Predictions of a model fitted to DFT for possibly hypothetical materials (not first-principles results).

Crystal & Space group & Method & Predicted VBM–CBM gap [eV] \\
\hline
B2S3O9 & P63/m & ML-HSE06 & 5.86 \\